Machine-learning estimates, not calculations

| Compound | Functional | Remark | Ideal work of separation [J/m^2] |
|---|---|---|---|
| F-43m AlSb(100) on I4/mcm Ba3TiS5(001) | estimated r2SCAN+rVV10 | - | 1.3 |
| Pm-3m CoAl(100) on I4/mcm CuAl2(211) | estimated r2SCAN+rVV10 | - | 5.89 |
| ZrTe5(010) (Cmcm)/Sn(110) (I4_1/amd) interface | estimated r2SCAN+rVV10 | - | 0.36 |
| Im-3m Nb(100) on Fm-3m Co2MnGe(100) | estimated r2SCAN+rVV10 | - | 4.78 |
| Os(0001) (P6_3/mmc)/Ba3V2O8(0001) (R-3m) interface | estimated r2SCAN+rVV10 | this method failed a lab check: work of separation | 0.49 |
| Pd(001) on Nb2O5(110) (B-type pentoxide structure) | estimated r2SCAN+rVV10 | this method failed a lab check: a work of adhesion's change between two substrates | 1.17 |
| NiS(02-21) (R3m)/TmN(100) (Fm-3m) interface | estimated r2SCAN+rVV10 | this method failed a lab check: work of separation | 1.42 |
| P63/mmc Cd(10-10) on I4/mmm Cs2HgO2(110) | estimated r2SCAN+rVV10 | this method failed a lab check: work of separation | 0.54 |
| Fm-3m CsF(100) on I-42d MgSiAs2(110) | estimated r2SCAN+rVV10 | - | 0.53 |
| YGa2(0001) (P6/mmm)/CsAu(110) (Pm-3m) interface | estimated r2SCAN+rVV10 | this method failed a lab check: work of separation | 1.29 |
| Fd-3m LiGa(111) on Fm-3m YSb(100) | estimated r2SCAN+rVV10 | - | 0.71 |
| Fm-3m TiN(100) on I41/amd WB(112) | estimated r2SCAN+rVV10 | - | 2.91 |
| MoO2(100) (P2_1/c)/ZrS2(0001) (P-3m1) interface | estimated r2SCAN+rVV10 | this method failed a lab check: work of separation | 0.53 |
| TmTl(111) (Pm-3m)/B6P(01-12) (R-3m) interface | estimated r2SCAN+rVV10 | this method failed a lab check: work of separation | 2.65 |
| PtSe2(0001) (P-3m1)/Re(0001) (P6_3/mmc) interface | estimated r2SCAN+rVV10 | - | 1.82 |
| TaS2(0001) (P6_3/mmc)/PtSi(011) (Pnma) interface | estimated r2SCAN+rVV10 | - | 1.32 |